Surrogate-model predictions

γ-Ni(111) grown on cubic SnTe(100) | ML-estimated r2SCAN+rVV10 (remark: this method failed a lab check: work of separation) | work of separation: 2.08 J/m²